Estimated by a model fitted to DFT

Formula	Theory	Remark	Result
P6/mmm YSi2(11-20) on P-3m1 CaMg2Bi2(0001)	surrogate r2SCAN+rVV10	this method failed a lab check: work of separation	ideal work of separation (W_sep) 0.9 J m⁻²
hexagonal close-packed Lu (10-11) on tetragonal NbAs (101)	surrogate r2SCAN+rVV10	-	ideal work of separation (W_sep) 3.9 J m⁻²
tetragonal BaNb4O6 (001) on cubic Si (100)	surrogate r2SCAN+rVV10	this method failed a lab check: work of separation	ideal work of separation (W_sep) 1.4 J m⁻²
tetragonal TiSb2 (110) on hexagonal Ru (10-11)	surrogate r2SCAN+rVV10	-	ideal work of separation (W_sep) 3.9 J m⁻²
hexagonal V2AlC (0001) on K2NiF4-type Ba2ZrS4 (001)	surrogate r2SCAN+rVV10	this method failed a lab check: work of separation	ideal work of separation (W_sep) 2 J m⁻²
cubic PbSe (100) on rhombohedral IrF3 (10-11)	surrogate r2SCAN+rVV10	-	ideal work of separation (W_sep) 1.6 J m⁻²
Fm-3m GeTe(110) on P-4m2 AlInAs2(112) [zincblende (110)]	surrogate r2SCAN+rVV10	-	ideal work of separation (W_sep) 0.8 J m⁻²
tetragonal Mo2B (101) on cubic PbSe (110)	surrogate r2SCAN+rVV10	this method failed a lab check: work of separation	ideal work of separation (W_sep) 2 J m⁻²
bct In (001) on B1 NaH (100)	surrogate r2SCAN+rVV10	this method failed a lab check: work of separation	ideal work of separation (W_sep) 0.4 J m⁻²
face-centered cubic Pt (111) on tetragonal MgSiAs2 (100)	surrogate r2SCAN+rVV10	this method failed a lab check: work of separation	ideal work of separation (W_sep) 2.8 J m⁻²
monoclinic Pt3Si (11-1) on cubic ZrIr3 (111)	surrogate r2SCAN+rVV10	-	ideal work of separation (W_sep) 4.8 J m⁻²
hexagonal NbN (10-12) on cubic ThO2 (111)	surrogate r2SCAN+rVV10	this method failed a lab check: work of separation	ideal work of separation (W_sep) 2 J m⁻²
rhombohedral Bi (0001) on delafossite PtCoO2 (0001)	surrogate r2SCAN+rVV10	-	ideal work of separation (W_sep) 2.4 J m⁻²
CoAl (110) bonded to cubic perovskite-structured KTaO3 (110)	surrogate r2SCAN+rVV10	this method failed a lab check: a work of adhesion's change between two substrates	separation work 1.1 J m⁻²
R-3m Sb(0001) on Fm-3m Al(110)	surrogate r2SCAN+rVV10	-	ideal work of separation (W_sep) 0.7 J m⁻²
V (110) bonded to C49-structured HfSi2 (101)	surrogate r2SCAN+rVV10	this method has passed no lab check, and failed one on pairs that react	separation work 3.9 J m⁻²
MAX-phase V2GaC (0001) on hexagonal Si3N4 (0001)	surrogate r2SCAN+rVV10	this method failed a lab check: work of separation	ideal work of separation (W_sep) 4.4 J m⁻²
orthorhombic InGaN2 (010) [wurtzite (10-10)] on orthorhombic ZnGeN2 (010)	surrogate r2SCAN+rVV10	-	ideal work of separation (W_sep) 2 J m⁻²
cubic TiN (100) on trigonal CaZn2As2 (0001)	surrogate r2SCAN+rVV10	this method failed a lab check: work of separation	ideal work of separation (W_sep) 0.9 J m⁻²
pyrite CuS2 (100) on orthorhombic Sr3As4 (110)	surrogate r2SCAN+rVV10	this method failed a lab check: work of separation	ideal work of separation (W_sep) 1 J m⁻²
Ca(111) on TaN(110) (rock salt structure)	surrogate r2SCAN+rVV10	this method has passed no lab check, and failed one on pairs that react	separation work 3.1 J m⁻²
orthorhombic HfTe5 (010) on rhombohedral RbLuS2 (0001)	surrogate r2SCAN+rVV10	this method failed a lab check: work of separation	ideal work of separation (W_sep) 0.4 J m⁻²
CaF2-type NiSi2 (110) on body-centered cubic Na (100)	surrogate r2SCAN+rVV10	-	ideal work of separation (W_sep) 1.3 J m⁻²
Im-3m Ta(111) on C2/m Pt3Si(11-1)	surrogate r2SCAN+rVV10	-	ideal work of separation (W_sep) 5.1 J m⁻²
bct In (001) on hexagonal GaN (0001)A	surrogate r2SCAN+rVV10	this method failed a lab check: work of separation	ideal work of separation (W_sep) 2.2 J m⁻²
tetragonal Ta2Ni (101) on antifluorite Rh2P (111)	surrogate r2SCAN+rVV10	-	ideal work of separation (W_sep) 4.2 J m⁻²
Ca (111) bonded to ilmenite-structured MgTiO3 (10−14)	surrogate r2SCAN+rVV10	this method failed a lab check: a work of adhesion's change between two substrates	separation work 1.3 J m⁻²
monoclinic MoTe2 (001) on rhombohedral Y2C (10-14)	surrogate r2SCAN+rVV10	-	ideal work of separation (W_sep) 1.4 J m⁻²
trigonal PtSe2 (0001) on monoclinic Ta2O5 (100)	surrogate r2SCAN+rVV10	this method failed a lab check: work of separation	ideal work of separation (W_sep) 0.3 J m⁻²
Pb (111) bonded to orthorhombic perovskite-structured YAlO3 (010)	surrogate r2SCAN+rVV10	this method failed a lab check: a work of adhesion's change between two substrates	separation work 1.1 J m⁻²
cubic LaRu2 (111) on cubic RbF (100)	surrogate r2SCAN+rVV10	this method failed a lab check: work of separation	ideal work of separation (W_sep) 0.6 J m⁻²
orthorhombic ScAlN2 (100) [wurtzite (11-20)] on orthorhombic LaInO3 (110)	surrogate r2SCAN+rVV10	-	ideal work of separation (W_sep) 2.6 J m⁻²